These calculated values have been blurred a little, so none is exact.

Approximate r2SCAN meta-GGA puts the metastable ε(3+/4+) − Ev for N on O's site next to interstitial Ga in beta-Ga2O3 (C2/m) (remark: N_O–Ga_i(+4) may not be converged) at about -0.02 eV.
With the approximate HSE06 hybrid DFT functional, the metastable ε(-/0) − Ev for a germanium–sodium defect pair (Ge_{Si}–Naᵢ) in alpha-quartz SiO₂ (#154) (remark: the host may rearrange around Ge_Si–Na_i(-1)) works out to about 5.01 eV.
System: a lanthanum–silicon defect pair (La_{Al}–Si_{Al}) in sapphire (Al₂O₃) (remark: some electrons of La_Al–Si_Al(-3) may be the host's own); functional: approximate HSE06 hybrid DFT; metastable ε(3-/2-) − Ev: 7.26 eV.
The approximate HSE06 hybrid DFT number for the metastable ε(2-/-) − Ev of a barium–nitrogen defect pair (Ba_{Hf}–N_{O}) in m-HfO₂ is about 3.59 eV.
Result for a calcium–sulfur defect pair (Ca_{Hf}–S_{O}) in m-HfO₂ (remark: the host may rearrange around Ca_Hf–S_O(+6); Ca_Hf–S_O(+6) may not be converged), approximate HSE06 hybrid DFT level, metastable ε(5+/6+) − Ev: 0.59 eV.
For F on O's site next to N on O's site in monoclinic ZrO2 (P21/c), approximate HSE06 hybrid DFT gives the metastable ε(2+/3+) − Ev as 1.94 eV.
